- YSc10In2Ga2Ir3 (space group Pm): ML-r2SCAN R(650 nm) 51.9 %
- ZnTe0.25Se0.75/Hg0.25Zn0.5Mg0.25S heterostructure, coherently strained to (001)-oriented Cd0.375Mg0.625Se: ML-HSE06 + SOC estimated band gap of ZnSe0.75Te0.25 1.65 eV